These notes report only estimates from a machine-learned model of what the named methods would give, not calculations or measurements. Some random noise has been added.

Turning to one Na atom in place of a host W atom paired with an added Ni atom on top of the layer at nearest-neighbour distance in monolayer WSe2, the surrogate HSE06 neutral-pair binding energy (positive when the pair is more stable than its separate neutral parts) amounts to 2.1 eV.
Within the surrogate HSE06 approximation, the neutral binding energy (referenced to the two isolated neutral defects, positive if pairing is favoured) for the nearest-neighbour configuration of the O vacancy and a single S interstitial in hafnon, HfSiO4 takes the value 8.23 eV.
Here the defect-pair binding energy for the first-neighbour pair formed by an extra Hf atom between lattice sites and one Ag atom in place of a host Ga atom in InGaZnO4 (remark: all defects neutral) is given by surrogate HSE06 as 5.2 eV.
If surrogate HSE06 is used for Se at a site normally held by O and the C_In substitutional defect side by side in bixbyite In2O3, the resulting binding energy (drop in energy from two distant neutral defects to one neutral pair) is about 0.78 eV.
In this work, the neutral complex binding energy for Sb substituting for Si as a nearest neighbour of Zr at an interstitial site in hafnon, HfSiO4 at the surrogate HSE06 level is 2.01 eV.
For the nearest-neighbour pair of an extra Ag atom between lattice sites and an extra Na atom between lattice sites in zircon, ZrSiO4 (remark: all defects neutral), the surrogate HSE06 pair binding energy is 1.0 eV.
The neutral-pair binding energy (positive when the pair is more stable than its separate neutral parts) obtained with surrogate HSE06 for Ba at a site normally held by Si as a nearest neighbour of an interstitial S atom in α-quartz SiO2 is about 5.2 eV.
The surrogate HSE06 binding energy for BeO with interstitial Au sitting right next to substitutional Na on the Be site (remark: all defects neutral) is 2.0 eV.
If surrogate HSE06 is used for a pair of adjacent defects in Al2O3 (C2/m) comprising the H_O substitutional defect and Cl occupying one O site, the resulting binding energy (cost of moving the two defects far apart, all species neutral) is 1.6 eV.
Using surrogate HSE06, we find that the pairwise binding energy for ZrSiO4 (I41/amd) containing the Na_i defect and a vacancy left by a missing O atom as nearest neighbours (remark: all defects neutral) is 1.77 eV.
The surrogate HSE06 number for the binding energy (neutral pair relative to its separate neutral parts, positive if bound) of substitutional Bi on the S site and one Ru atom in place of a host Zn atom on neighbouring sites in zinc-blende ZnS is 3.6 eV.
Question: For N on the O sublattice in the first coordination shell of P occupying one O site in wurtzite BeO, what is the binding energy (separated minus paired, all defects neutral) in surrogate HSE06? Answer: about 2.4 eV.
Method: surrogate HSE06; property: pair binding strength (energy by which the neutral pair lies below its separate neutral constituents); structure: the nearest-neighbour pair of substitutional Ta on the Si site and the Sb_Si substitutional defect in 3C-SiC; value: about 0.6 eV.
If surrogate HSE06 is used for a pair of adjacent defects in zinc-blende ZnSe comprising a single Nb interstitial and substitutional P on the Se site (remark: all defects neutral), the resulting pairwise binding energy is 2.7 eV.
